Estimated by a model fitted to DFT

| formula | method | remark | work of separation [J/m²] |
|---|---|---|---|
| F-43m GaN(110) on Pm-3m RbCaF3(100) | ML-r2SCAN+rVV10 | - | 1.12 |
| trigonal IrGe4 (0001)/orthorhombic Pt2Ge3 (100) junction | ML-r2SCAN+rVV10 | - | 2.74 |
| rock-salt MgO (100)/rhombohedral Bi2Se3 (0001) junction | ML-r2SCAN+rVV10 | - | 0.33 |
| Fm-3m Ir(110) on P-4m2 InGaAs2(112) [zincblende (110)] | ML-r2SCAN+rVV10 | this method failed a lab check: work of separation | 3.22 |
| pyrite-type PdSb2 (111)/hexagonal ZrB2 (10-11) junction | ML-r2SCAN+rVV10 | - | 2.75 |
| tetragonal CaO2 (001)/orthorhombic antiperovskite Sr3SiO (010) junction | ML-r2SCAN+rVV10 | - | 1.36 |
| hexagonal LiO (10-10)/rhombohedral Ba2NF (01-12) junction | ML-r2SCAN+rVV10 | - | 0.72 |
| P4/mmm MnIr(101) on Im-3m Mo(100) | ML-r2SCAN+rVV10 | - | 4.46 |